Neural-network predictions (not simulated directly).

* amorphous Ti65Si35 oxynitride with 35% N: ML-HSE06 hybrid DFT (remark: a learned potential made the glass) estimated gap with tail states 2.85 eV
* melt-quenched amorphous GeAsTeSe (atomic ratio Ge:As:Te:Se = 10:6:22:62): ML-HSE06 hybrid DFT (remark: a learned potential made the glass) estimated gap without tail states 1.85 eV
* melt-quenched amorphous GeSiSb (atomic ratio Ge:Si:Sb = 24:30:46): ML-HSE06 hybrid DFT (remark: a learned potential made the glass) estimated gap without tail states 1.42 eV
* melt-quenched amorphous SiAsSe (atomic ratio Si:As:Se = 11:25:64): ML-HSE06 hybrid DFT (remark: a learned potential made the glass) estimated gap without tail states 2.46 eV
* melt-quenched amorphous AsSeS (atomic ratio As:Se:S = 62:6:32): ML-HSE06 hybrid DFT (remark: a learned potential made the glass) estimated gap without tail states 2.13 eV
* amorphous As12Ga88: ML-r2SCAN+D3 (remark: a learned potential made the glass) estimated gap without tail states 1.73 eV
* melt-quenched amorphous GeSiSbTeS (atomic ratio Ge:Si:Sb:Te:S = 31:28:4:23:14): ML-HSE06 hybrid DFT (remark: a learned potential made the glass) estimated gap without tail states 1.57 eV
* amorphous Si36Se64: ML-HSE06 hybrid DFT (remark: a learned potential made the glass) estimated gap without tail states 2.98 eV
* melt-quenched amorphous Mg–Si–Ti–O (20.5 at.% Mg, 17.7 at.% Si, 2 at.% Ti and 59.8 at.% O): ML-r2SCAN meta-GGA (remark: a learned potential made the glass) estimated gap with tail states 3.51 eV
* amorphous Si74Sc19Y7 oxynitride with 6% N: ML-HSE06 hybrid DFT (remark: a learned potential made the glass) estimated gap with tail states 5.08 eV
* melt-quenched amorphous Si–Y–Ti–O (18.4 at.% Si, 16.2 at.% Y, 1.4 at.% Ti and 64 at.% O): ML-HSE06 hybrid DFT (remark: a learned potential made the glass) estimated gap with tail states 5.00 eV
* melt-quenched amorphous La–Ta–Ti–O–N (30.5 at.% La, 5.4 at.% Ta, 2.7 at.% Ti, 54.6 at.% O and 6.7 at.% N): ML-HSE06 hybrid DFT (remark: a learned potential made the glass) estimated gap with tail states 4.06 eV
* melt-quenched amorphous Mg–Y–Ge–O (19.6 at.% Mg, 11.3 at.% Y, 10.9 at.% Ge and 58.2 at.% O): ML-r2SCAN meta-GGA (remark: a learned potential made the glass) estimated gap with tail states 3.79 eV
* melt-quenched amorphous GeSbS (atomic ratio Ge:Sb:S = 27:23:50): ML-HSE06 hybrid DFT (remark: a learned potential made the glass) estimated gap without tail states 1.97 eV
* amorphous Si67Al19Ta14 oxide: ML-r2SCAN meta-GGA (remark: a learned potential made the glass) estimated gap with tail states 3.88 eV
* melt-quenched amorphous GaAsTe (atomic ratio Ga:As:Te = 14:46:40): ML-HSE06 hybrid DFT (remark: a learned potential made the glass) estimated gap without tail states 1.45 eV